These calculated values have been blurred a little, so none is exact.

For a complex of tantalum substituting for zirconium and nitrogen substituting for oxygen in monoclinic ZrO₂ (P2₁/c) (remark: N_O–Ta_Zr(+6) may not be converged), approximate hybrid DFT (HSE06) gives the transition level ε(+6/+5) measured down from the CBM as 5.19 eV.
Approximate hybrid DFT (HSE06) transition level ε(+3/+1) measured down from the CBM for a complex of interstitial fluorine and nitrogen substituting for oxygen in bixbyite In₂O₃ (remark: N_O–F_i(+3) can rearrange into a lower defect; N_O–F_i(+3) is lower with its parts further apart; N_O–F_i(+1) can rearrange into a lower defect; the host may rearrange around N_O–F_i(+1); N_O–F_i can rearrange into a lower defect): about 0.9 eV.
Our approximate hybrid DFT (HSE06) estimate of the transition level ε(+3/+2) measured down from the CBM for a complex of a vacant hafnium site and a silicon-on-hafnium antisite in hafnon (HfSiO₄) (remark: the host may rearrange around Si_Hf–v_Hf(+3); the host may rearrange around Si_Hf–v_Hf(+2)) is 6.54 eV.
Using approximate hybrid DFT (HSE06), we find that the transition level ε(+2/+1) measured down from the CBM for a complex of tungsten substituting for indium and nitrogen substituting for oxygen in InGaZnO₄ (P2/m, alloy with ordered site occupancy) is 0.5 eV.
The approximate hybrid DFT (HSE06) number for the transition level ε(+3/+2) measured down from the CBM of a complex of a vacant oxygen site and tantalum substituting for zirconium in m-ZrO₂ is 1.85 eV.
The approximate hybrid DFT (HSE06) prediction for the transition level ε(+2/+1) measured down from the CBM of a complex of a vacant oxygen site and aluminum substituting for titanium in rutile TiO₂ (P4₂/mnm) (remark: sensitive to the host's soft mode) is about 2.75 eV.
Result for a complex of titanium substituting for hafnium and silicon substituting for hafnium in monoclinic HfO₂ (remark: some electrons of Si_Hf–Ti_Hf(-3) may be the host's own; Si_Hf–Ti_Hf(-4) may not be converged), approximate hybrid DFT (HSE06) level, transition level ε(-3/-4) measured down from the CBM: -0.2 eV.
This section concerns a complex of calcium substituting for gallium and carbon substituting for nitrogen in wurtzite GaN (P6₃mc) (remark: C_N–Ca_Ga(+4) may not be converged), whose transition level ε(+4/+2) measured down from the CBM in approximate hybrid DFT (HSE06) is about 2.85 eV.
Note on a complex of interstitial hydrogen and interstitial carbon in 4H-SiC: transition level ε(0/-1) measured down from the CBM with approximate hybrid DFT (HSE06) is 0.15 eV.
